Surrogate-model predictions

Compound, Symmetry, Case, Functional, Remark, Result
α-quartz SiO2, -, K atom at an interstitial site beside interstitial K, ML-predicted HSE06, shallow levels aren't counted, +2/0 transition level relative to the CBM (downward) 2.73 eV
bixbyite In2O3, Ia-3, Sr substituting for In as a nearest neighbour of a single Ca atom replacing In, surrogate HSE06, shallow levels aren't counted, 0/-1 thermodynamic level below the CBM 1.59 eV
theta-Al2O3, -, "P_Al substitution paired with an extra, interstitial C atom", surrogate HSE06, shallow levels aren't counted, distance of the 0/-2 level below the conduction band 1.09 eV
bixbyite Y2O3, -, Hf occupying one Y site and one Na atom in an interstitial position side by side, ML-estimated HSE06, shallow levels aren't counted, E_C − ε(0/-1) 0.06 eV